These calculated values have been blurred a little, so none is exact

compound & system & method & remark & binding energy of the complex (energy released on pairing) for In_Hf^• + La_Hf^× ⇌ (In_Hf–La_Hf)^• [eV] \\
\hline
baddeleyite-type HfO2 & indium at the hafnium position paired with lanthanum at the hafnium position & approximate HSE06 & the host may rearrange around In_Hf–La_Hf(+1); a lower state of In_Hf–La_Hf(+1) may be missing; the host may rearrange around In_Hf(+1) & 1.45 \\